Source of all values: a machine-learned model estimating the named method's output, not calculations or measurements. Some random noise has been added.

Estimated interface segregation energy (lowest-energy interface site minus semiconductor bulk site) for the amorphous Ga2O3/Si3Ge(001) heterointerface hosting S on a host lattice site (remark: an idealized interface; a learned potential made the glass) (ML-predicted r2SCAN): -2.1 eV.
The dopant segregation energy (best interface site relative to the semiconductor interior, negative if the interface is preferred) for Ru at an interstitial site sitting between the Re film and the Si(001) surface (remark: an idealized interface), according to ML-predicted r2SCAN, is about -2.1 eV.
As for the 1NN complex of Re at a site normally held by Te with an empty Te lattice site in monolayer MoTe2 (remark: all defects neutral), the defect-pair binding energy with ML-predicted HSE06 comes out at about 0.4 eV.
Turning to the interface between Ir(111) and tetragonal zirconia-type HfO2(101) containing H at 8.9 atoms per nm² (remark: not checked against measurements), the ML-predicted r2SCAN relaxed separation work amounts to about 0.26 J/m2.
